Estimated by a model fitted to DFT

Si hopping between interstitial positions in C (space group Fd-3m) (diamond-cubic, charge state +2) was studied in estimated r2SCAN, where its migration barrier equals 3.51 eV. Ti on W's site next to interstitial Co in 2H-WS2 (space group P63/mmc) was studied in surrogate HSE06, where its association energy (energy released on pairing) for Ti<sub>W</sub>[2-] + Co<sub>i</sub>[1+] ⇌ (Ti<sub>W</sub>-Co<sub>i</sub>)[1-] equals 1.21 eV. Within ML-HSE06, the B–Ti complex (B<sub>Be</sub>–Ti<sub>Be</sub>) in wurtzite BeO (remark: shallow levels aren't counted) is found to have a transition level (4-/3-) below E<sub>c</sub> of 0.66 eV. Within ML-predicted HSE06, the Zn–Cl complex (Zn<sub>Ga</sub>–Cl<sub>i</sub>) in Ga1 N1 is found to have an association energy (energy released on pairing) for neutral defects of 3.15 eV. The F–Si complex (F<sub>O</sub>–Si<sub>Sn</sub>) in rutile SnO<sub>2</sub> (space group P4<sub>2</sub>/mnm) was studied in ML-predicted HSE06, where its association energy (energy released on pairing) for F<sub>O</sub>[1+] + Si<sub>Sn</sub>[0] ⇌ (F<sub>O</sub>-Si<sub>Sn</sub>)[1+] equals 0.43 eV. The Y–Zn complex (Y<sub>Hf</sub>–Zn<sub>Hf</sub>) in ordered Hf<sub>0.5</sub>Zr<sub>0.5</sub>O<sub>2</sub> (space group Pc) (an ordered alloy) was studied in estimated HSE06, where its association energy (energy released on pairing) for Fermi energy at the conduction band edge equals -0.35 eV. The Cl–Mn complex (Cl<sub>O</sub>–Mn<sub>i</sub>) in beta-Ga<sub>2</sub>O<sub>3</sub> was studied in ML-estimated HSE06, where its association energy (energy released on pairing) for Cl<sub>O</sub>[1+] + Mn<sub>i</sub>[2+] ⇌ (Cl<sub>O</sub>-Mn<sub>i</sub>)[3+] equals -1.03 eV. Within ML-predicted HSE06, the Te–vacancy complex (Te<sub>Se</sub>–V<sub>W</sub>) in 2H-WSe<sub>2</sub> (remark: shallow levels aren't counted) is found to have a double acceptor level (2-/1-) above E<sub>v</sub> of 0.91 eV. Within surrogate r2SCAN, migration of the Be<sub>Al</sub>–V<sub>Al</sub> pair in Al is found to have a migration barrier of 1.17 eV. The Ca–Ge complex (Ca<sub>Si</sub>–Ge<sub>Si</sub>) in low quartz (SiO<sub>2</sub>) was studied in ML-estimated HSE06 (remark: shallow levels aren't counted), where its acceptor level (1-/0) below E<sub>c</sub> equals 5.25 eV. Within ML-estimated HSE06, the Bi–O complex (Bi<sub>Si</sub>–O<sub>C</sub>) in 4H-SiC (remark: shallow levels aren't counted) is found to have a donor ionization energy (0/1+) of 0.56 eV. Ag on Si's site next to interstitial Cl in diamond cubic Si (space group Fd-3m) was studied in ML-HSE06, where its association energy (energy released on pairing) for neutral defects equals 1.56 eV. Within ML-r2SCAN, H hopping between interstitial positions in Al1 La1 O3 (space group R-3c) (rhombohedral, charge state -1) is found to have a migration barrier of 0.94 eV. Cd on Hf's site next to Mg on Hf's site in monoclinic HfO2 (space group P21/c) was studied in estimated HSE06, where its association energy (energy released on pairing) for Cd<sub>Hf</sub>[1-] + Mg<sub>Hf</sub>[0] ⇌ (Cd<sub>Hf</sub>-Mg<sub>Hf</sub>)[1-] equals 1.02 eV. Within estimated r2SCAN, migration of the Ti<sub>Zn</sub>–V<sub>Zn</sub> pair in S1 Zn1 (space group F-43m) (zinc-blende, charge state -2) is found to have a migration barrier of 1.6 eV. Within estimated HSE06, the C–In complex (C<sub>Zn</sub>–In<sub>Zn</sub>) in O1 Zn1 is found to have an association energy (energy released on pairing) for Fermi energy at the valence band edge of -0.6 eV.